Surrogate-model predictions for possibly hypothetical materials (not calculations)

We ran ML-r2SCAN+rVV10 with HSE06 band edges on a hexagonal MnAs(101̄0) contact on sulvanite-type Cu₃VSe₄(110) (remark: this method failed a lab check) and found that its Schottky barrier height for electrons is 0.92 eV.
When a GaAs₀.₀₆₂₅P₀.₈₁₂₅Sb₀.₁₂₅/Al₀.₁₈₇₅Ga₀.₈₁₂₅As₀.₇₅P₀.₂₅ heterostructure (substrate: Al₀.₄₃₇₅Ga₀.₅₆₂₅As(110)) is calculated with ML-HSE06 + SOC (remark: this method failed a lab check), the barrier height for holes going from GaAs₀.₀₆₂₅P₀.₈₁₂₅Sb₀.₁₂₅ to Al₀.₁₈₇₅Ga₀.₈₁₂₅As₀.₇₅P₀.₂₅ is 0.12 eV.